Estimated by a model fitted to DFT

Calculations on Pt occupying one Ge site with one Sn atom in place of a host Ge atom as its nearest neighbour in diamond-cubic Ge (Fd-3m) with ML-estimated HSE06 yield an energy gain upon Pt_Ge(+1) + Sn_Ge(0) → Pt_Ge–Sn_Ge(+1) of 0.14 eV.